Approximate values: calculated results with some random noise added.

For reference, the approximate HSE06 E$_{bind}$ (positive means attraction) for p-type limit, E$_F$ = E$_v$ for a Zn–Li defect pair (Zn$_{Ga}$–Li$_{i}$) in α-gallium nitride is about 0.46 eV.
The E$_{bind}$ (positive means attraction) for Sc$_{Zr}^{-}$ + V$_{O}^{0}$ ⇌ (Sc$_{Zr}$–V$_{O}$)$^{-}$ obtained with approximate HSE06 for a Sc–vacancy defect pair (Sc$_{Zr}$–V$_{O}$) in baddeleyite (zirconia) is about 0.1 eV.
The approximate r2SCAN E$_{bind}$ (positive means attraction) for Sr$_{Zr}^{0}$ + Sr$_{Zr}^{0}$ ⇌ (Sr$_{Zr}$–Sr$_{Zr}$)$^{0}$ for a Sr–Sr defect pair (Sr$_{Zr}$–Sr$_{Zr}$) in monoclinic zirconia (#14) (remark: the host may rearrange around Sr_Zr–Sr_Zr(0); the host may rearrange around Sr_Zr(0)) is 1.74 eV.
System: Ca on Al's site next to Si on Al's site in wurtzite AlN (P63mc); functional: approximate HSE06; E$_{bind}$ (positive means attraction) for Ca$_{Al}^{+}$ + Si$_{Al}^{+}$ ⇌ (Ca$_{Al}$–Si$_{Al}$)$^{2+}$: -0.24 eV.
Modelling Al on Zn's site next to a vacancy of In in InGaZnO4 (P2/m, an ordered alloy) (remark: Al_Zn–v_In(+1) can rearrange into a lower defect; the host may rearrange around Al_Zn–v_In(+1); Al_Zn–v_In can rearrange into a lower defect; the host may rearrange around v_In(0)) with approximate HSE06, one finds that the E$_{bind}$ (positive means attraction) for p-type limit, E$_F$ = E$_v$ is about 0.32 eV.
The value we adopt for the approximate PBE0 E$_{bind}$ (positive means attraction) for Li$_{Al}^{2-}$ + Y$_{Al}^{0}$ ⇌ (Li$_{Al}$–Y$_{Al}$)$^{2-}$ of Li on Al's site next to Y on Al's site in wurtzite AlN (P63mc) is about -0.02 eV.
With approximate PBE0, the E$_{bind}$ (positive means attraction) for Hf$_{Al}^{0}$ + Si$_{Al}^{+}$ ⇌ (Hf$_{Al}$–Si$_{Al}$)$^{+}$ for a Hf–Si defect pair (Hf$_{Al}$–Si$_{Al}$) in wurtzite aluminum nitride (#186) is about 0.42 eV.
